Task: estimate the ML-r2SCAN+rVV10 result for triclinic AsSb (P$\bar{1}$) (remark: without LO-TO splitting).
Answer: ω$_{max}$(Γ) 221 cm-1